Surrogate-model predictions

1. Pm-3m HfIr3(100) on P-3m1 Co2AlSi2(01-11): ML-estimated r2SCAN+rVV10 separation work 5.53 J m-2
2. Pnma Co2Si(101) on P-6m2 MoP(10-10): ML-estimated r2SCAN+rVV10 separation work 3.99 J m-2
3. cubic Ca(111)/face-centered cubic Rh(110): ML-estimated r2SCAN+rVV10 separation work 3.42 J m-2
4. Cmcm ScSi(010) on Pm-3m YZn(110): ML-estimated r2SCAN+rVV10 separation work 2.05 J m-2